Surrogate-model predictions

Q: What does estimated r²SCAN+rVV10 give for a rhombohedral NaTmS2 (10-14)/tetragonal SrTiN2 (001) stack?
A: The work of interfacial separation is 1.34 J m-2.

Q: What does estimated r²SCAN+rVV10 give for a tetragonal CaGeN2 (110)/tetragonal SrMoO4 (112) stack?
A: The work of interfacial separation is 1.01 J m-2.

Task: estimate the estimated r²SCAN+rVV10 result for a tetragonal CsN3 (110)/orthorhombic YCuS2 (001) stack.
Answer: work of interfacial separation 0.41 J m-2

Task: estimate the estimated r²SCAN+rVV10 result for a hexagonal Sr (10-10)/monoclinic Pt6Si5 (001) stack.
Answer: work of interfacial separation 2.48 J m-2